crystal	functional	remark	electron injection barrier [eV]
PtTe/Ge(001)	ML-r2SCAN with HSE06 band edges	this method failed a lab check	0.70
HfSi2/GaN(000-1)	ML-r2SCAN with HSE06 band edges	this method failed a lab check	0.90
ScNi2/3C-SiC(001)	ML-r2SCAN with HSE06 band edges	this method failed a lab check	0.51
TaRh3/Si(111), with Pt segregated at the interface	ML-r2SCAN with HSE06 band edges	this method failed a lab check	0.71
BeAu/Si(001), with Sb segregated at the interface	ML-r2SCAN with HSE06 band edges	this method failed a lab check	0.43
RuZn3/6H-SiC(000-1)	ML-r2SCAN with HSE06 band edges	this method failed a lab check	1.10
FeGe on Si(110)	ML-r2SCAN with HSE06 band edges	this method failed a lab check	0.45
YGa6/Si(110), with Y segregated at the interface	ML-r2SCAN with HSE06 band edges	this method failed a lab check	0.48
PdGa5/Si(001)	ML-r2SCAN with HSE06 band edges	this method failed a lab check	0.63
LaNi3/diamond(001)	ML-r2SCAN with HSE06 band edges	this method failed a lab check	4.19
MoP/3C-SiC(001)	ML-r2SCAN with HSE06 band edges	this method failed a lab check	0.46
Ti3Ga/AlN(10-10)	ML-r2SCAN with HSE06 band edges	this method failed a lab check	2.28